Neural-network predictions for real and hypothetical materials

| compound | symmetry | case | functional | remark | result |
|---|---|---|---|---|---|
| YbV2Si4 (ytterbium vanadium silicide) | I4/mmm | (112) face | ML-RPBE | - | adsorption energy of N by RPBE -1.10 eV |
| Mg3Ni on amorphous HfO2 | - | - | ML-r2SCAN | a learned potential made the glass; this method failed a lab check | effective work function 3.28 eV |
| La7NdBi12IrRhO33 | C2/c | - | ML-r2SCAN | - | mean electron mass 1.23 electron masses |
| amorphous Lu0.9Ti0.1O1.55 on monolayer MoS2 | - | - | ML-r2SCAN with hybrid band edges | a learned potential made the glass; this method failed a lab check | electron barrier 3.13 eV |
| PdSb on InP(001) | - | - | ML-r2SCAN | - | interface energy 0.70 J/m² |
| CsHo(HPO4)2 | P-1 | - | ML-r2SCAN | - | bulk modulus 48.6 GPa |
| BaNaFeO3 (barium sodium iron oxide) | Pna21 | (010) face | ML-r2SCAN | - | ionization potential 3.28 eV |
| chalcopyrite MgGeSb2 | - | point defect Ge(Sb) | ML-HSE06 | further charges may be stable | transition level above valence band (0/-1) 0.14 eV |